* orthorhombic Sr2Y2Se5(110) surface (Pbam), from the bulk band edges: ML-HSE06 hybrid DFT electron affinity 3.10 eV
* CsHgAlTe3 (P21/c), (111) surface, from the bulk band edges: ML-r2SCAN+rVV10 electron affinity 3.19 eV
* orthorhombic RaSr8CaTe5S5(012) surface (Pmm2), from the bulk band edges: ML-r2SCAN+rVV10 electron affinity 2.35 eV
* cubic BaCu3Sn4O12(110) surface (Im-3), from the bulk band edges: ML-HSE06 hybrid DFT electron affinity 4.29 eV
* BaZn2P2 (P-3m1), (10-12) surface, from the bulk band edges: ML-HSE06 hybrid DFT electron affinity 2.70 eV
* orthorhombic Cu2MnSiS4(110) surface (Pmn2_1), from the bulk band edges: ML-r2SCAN meta-GGA electron affinity 3.36 eV
* Cs2Rb3H11PtRh (P-1), (10-1) surface, from the bulk band edges: ML-r2SCAN meta-GGA electron affinity 1.41 eV
* monoclinic GaPSe2S2(111) surface (C2), from the bulk band edges: ML-r2SCAN+rVV10 electron affinity 4.20 eV
* rhombohedral GdCrF6(01-12) surface (R-3), from the bulk band edges: ML-HSE06 hybrid DFT electron affinity 3.51 eV
* rhombohedral ScGaAs2(10-11) surface (R3m), from the bulk band edges: ML-HSE06 hybrid DFT electron affinity 3.76 eV
* tetragonal SnCl4(112) surface (I4_1/amd), from the bulk band edges: ML-HSE06 hybrid DFT electron affinity 5.02 eV
* Sr3Ag2Sn6Sb2O15 (P-1), (11-1) surface, from the bulk band edges: ML-r2SCAN meta-GGA electron affinity 3.11 eV
* RaMoO4 (Cmc21), (111) surface, from the bulk band edges: ML-r2SCAN+U electron affinity 3.27 eV
* monoclinic YP5(100) surface (P2_1/m), from the bulk band edges: ML-HSE06 hybrid DFT electron affinity 4.24 eV
* tetragonal NbP2Se8(001) surface (P-4n2), from the bulk band edges: ML-HSE06 hybrid DFT electron affinity 4.02 eV
* C16H12CoO12 (P-1), (011) surface, from the bulk band edges: ML-r2SCAN+rVV10 electron affinity 4.35 eV